Q: What does ML-DFT-r2SCAN give for Zr$_{10}$Nb$_5$Ga$_3$Pd$_2$ [Amm2, orthorhombic]?
A: The shear modulus is 42.1 GPa.

Task: estimate the ML-r2SCAN+rVV10 result for Sr$_3$SbTePd$_2$ [C222, orthorhombic].
Answer: shear modulus 22.5 GPa

Q: What does ML-r2SCAN+U give for Pt$_2$TiO$_6$ [P4$_2$/mnm, tetragonal]?
A: The shear modulus is 87 GPa.

Q: What does ML-DFT-r2SCAN give for LaAl3Cu2Si3Ru4 [P4/nmm]?
A: The shear modulus is 98 GPa.

Q: What does ML-DFT-r2SCAN give for HgPd$_4$Te$_3$ [Imm2, orthorhombic]?
A: The shear modulus is 21.3 GPa.

Task: estimate the ML-r2SCAN+rVV10 result for BeGeN$_2$ [Iba2, orthorhombic].
Answer: shear modulus 155 GPa

Task: estimate the ML-DFT-r2SCAN result for MgMn$_4$Al$_2$ [P4$_2$/mnm, tetragonal].
Answer: shear modulus 44.3 GPa

Task: estimate the ML-DFT-r2SCAN result for NaCr12Sb6 [P-31m].
Answer: shear modulus 28.5 GPa

Q: What does ML-DFT-r2SCAN give for Ra$_6$Hf$_5$SnO$_{18}$ [C2/m, monoclinic]?
A: The shear modulus is 98 GPa.

Task: estimate the ML-r2SCAN+rVV10 result for C7H5AgN2 [P21].
Answer: shear modulus 7.4 GPa

Q: What does ML-r2SCAN+rVV10 give for PbCu2TeSe2 [R-3c]?
A: The shear modulus is 13.6 GPa.

Task: estimate the ML-DFT-r2SCAN result for Y2Ir4ZnGe3 [P-4m2].
Answer: shear modulus 40.0 GPa

Q: What does ML-DFT-r2SCAN give for Rb3PbF6 [P21/c]?
A: The shear modulus is 9.9 GPa.

Q: What does ML-r2SCAN+rVV10 give for CsCaAsO$_4$ [P2$_1$/m, monoclinic]?
A: The shear modulus is 15.4 GPa.

Q: What does ML-DFT-r2SCAN give for YGePd$_2$Ga$_2$ [P-3m1, trigonal]?
A: The shear modulus is 29.4 GPa.

Task: estimate the ML-r2SCAN+rVV10 result for TiO(SeO$_3$) [P2$_1$2$_1$2$_1$, orthorhombic].
Answer: shear modulus 34.9 GPa